Surrogate-model predictions

At the surrogate r2SCAN level, the interstitial Au atom [-1] in wurtzite BeO shows a migration energy of 0.95 eV. According to ML-estimated HSE06, the Ga_Si substitutional defect in the first coordination shell of a single S atom replacing O in hafnon, HfSiO4 (remark: shallow levels aren't counted) has a ε(+1/-1) above the valence band maximum of 2.28 eV. According to surrogate HSE06, the Zr_Hf-Co_i pair in baddeleyite-type HfO2 has a binding energy evaluated at the host's own trapped hole's level of 0.07 eV. At the estimated HSE06 level, the Be-on-Si substitution immediately neighbouring a single Mg atom replacing Zr in zircon-type ZrSiO4 shows a binding energy (positive if they attract) (between neutral defects) of 1.16 eV.